{"formula": "Fm-3m Ca(111) on P21/c As2S3(010)", "xc": "ML-r2SCAN+rVV10 with HSE06 band edges", "remark": "this method failed a lab check", "n-type SBH [eV]": 1.27}